Estimates from a network trained on simulations (not simulated directly)

compound; space group; system; theory; remark; result
amorphous Si60Al40 oxynitride with 67% N; -; -; ML-r2SCAN+rVV10; a learned potential made the glass; ΔEf -1.75 eV/atom
CaNb2O4(010) on Cu2O(111); -; -; ML-r2SCAN+rVV10; this method failed a lab check; interfacial work of separation 1.44 J m-2
a-Zr47Fe10Ta6B37 (at.%); -; -; ML-r2SCAN; "a learned potential made the glass; the modulus is about 15% above a fully relaxed glass's"; Young's modulus 141 GPa
Zr-terminated orthorhombic perovskite-type CaZrO3(010) with a Ru(0001) overlayer; -; -; ML-r2SCAN+rVV10; this method failed a lab check; interfacial work of separation 1.75 J m-2
interface between YPb2 and AlGaSb2(001); -; -; ML-r2SCAN; -; interfacial energy γ -0.09 J m-2
AgGaLa2S5 (010) surface; Cmc2_1, orthorhombic; from the bulk band edges; ML-r2SCAN; -; ionisation energy 5.89 eV
Mg2Ge2PtO8; Pbcn; (001) surface; ML-PBEsol; -; ionisation energy 6.47 eV
O5PbSiZr; C2/c, monoclinic; -; ML-r2SCAN; -; hole effective mass mp* 1.24 m_e
O7Sr2V2; P1, triclinic; -; ML-r2SCAN+rVV10; -; static dielectric constant 12.0
MoO2Cl2; Pmm2; Mo migration by the interstitial mechanism, charge: 2, path: the easiest; ML-r2SCAN on a learned potential's paths; -; Em 1.14 eV
TaNb2WTe8; Imm2; -; ML-r2SCAN+rVV10; -; incompressibility 38.8 GPa
melt-quenched amorphous (SiO2)0.649(P2O5)0.25(B2O3)0.101; -; -; ML-r2SCAN with HSE06's shift; "a learned potential made the glass; this method failed a lab check"; predicted optical gap E_opt from Tauc extrapolation 7.72 eV